Estimates from a network trained on simulations (not first-principles results).

[ML-DFT (r2SCAN)] Y3Pd4Sn4 (Immm, orthorhombic): resistivity scaling figure of merit ρλ for the best axis = 15 ×10⁻¹⁶ Ω m²
[ML-r2SCAN+rVV10 shifted to the HSE06 gap] C20H20N6O8Yb (P-1): photon energy at which the direct absorption coefficient reaches 10 μm⁻¹ = 4.6 eV